Estimates for ideal, clean interfaces

[ML-r²SCAN+rVV10] P21/m Ir4Si5(001)/Pnma MoO3(100) stack (remark: this method failed a lab check: work of separation): work of separation = 1.97 J/m^2
[ML-r²SCAN+rVV10] Ag(111) on B2O3(01−11) (trigonal boria structure) (remark: this method failed a lab check: a work of adhesion's change between two substrates): work of separation = 0.34 J/m^2
[ML-r²SCAN+rVV10] P4/mmm BaNb7O9(001) on Pm-3m RbAu(100) (remark: this method failed a lab check: work of separation): work of separation = 0.8 J/m^2
[ML-r²SCAN+rVV10] Pm-3m LaPd3(111)/Pm-3m SrTl(110) stack: work of separation = 1.71 J/m^2
[ML-r²SCAN+rVV10] Fm-3m Li3Sb(100)/Pm-3m Ca3PN(110) stack: work of separation = 1.18 J/m^2
[ML-r²SCAN+rVV10] Pnma NiSi(111)/Fm-3m Pd(111) stack: work of separation = 4.45 J/m^2
[ML-r²SCAN+rVV10] P63/mmc NiAs(10-11)/Fm-3m Yb(110) stack: work of separation = 2.33 J/m^2
[ML-r²SCAN+rVV10] Cmcm NiB(010) on I-42d AgAlTe2(101) (remark: this method failed a lab check: work of separation): work of separation = 1.14 J/m^2
[ML-r²SCAN+rVV10] Fm-3m ScSb(100)/Pm-3n V3Si(100) stack: work of separation = 2.07 J/m^2
[ML-r²SCAN+rVV10] I4/m CsAgO(110)/P42/mnm MnO2(110) stack: work of separation = 0.74 J/m^2
[ML-r²SCAN+rVV10] Pd(111) on a HfC(110) substrate (remark: this method has passed no lab check, and failed one on pairs that react): work of separation = 4.65 J/m^2
[ML-r²SCAN+rVV10] R-3m PtCoO2(0001) on C2/m Pt3Si(110): work of separation = 4.98 J/m^2
[ML-r²SCAN+rVV10] Fm-3m TaC(100)/P63mc PbI2(0001) stack (remark: this method failed a lab check: work of separation): work of separation = 0.42 J/m^2
[ML-r²SCAN+rVV10] Fd-3m LiGa(110) on Fm-3m NaBr(100) (remark: this method failed a lab check: work of separation): work of separation = 0.35 J/m^2
[ML-r²SCAN+rVV10] P4/mmm TaRu(101) on I4/mcm CoSn2(110): work of separation = 3.12 J/m^2
[ML-r²SCAN+rVV10] Ir(001) on a diamond-type C(001) substrate (remark: this method failed its lab check): work of separation = 4.08 J/m^2